Surrogate-model predictions

## beta-Ga2O3 (C2/m, No. 12), Ge dopant on a Ga site complexed with a Sc dopant on a Ga site
surrogate HSE06 hybrid DFT results
binding energy Eb (Ge_Ga^{1+} + Sc_Ga^{0} -> (Ge_Ga-Sc_Ga)^{1+}, isolated defects minus complex): 0.04 eV

## ferroelectric orthorhombic HfO2, Lu dopant on a Hf site complexed with a N dopant on an O site
surrogate HSE06 hybrid DFT results
remark: shallow levels aren't counted
(0/1-) acceptor level above the valence band: 2.15 eV

## anatase TiO2 (I41/amd), Be on Ti's site next to Te on O's site
surrogate HSE06 hybrid DFT results
binding energy Eb (Fermi level at the conduction band minimum, isolated defects minus complex): 1.16 eV

## Si, Bi substitutional complexed with a Cu interstitial
ML-predicted HSE06 hybrid DFT results
remark: shallow levels aren't counted
(1+/0) donor level above the valence band: 0.81 eV